ML-r²SCAN gives Hf$_{3}$GaN$_{2}$ (space group P6$_{3}$/mmc) a widest phonon gap of 210 cm-1. ML-r²SCAN predicts that CSO$_{3}$ClF$_{3}$ (space group P2$_{1}$/c) has a widest phonon gap of 230 cm-1.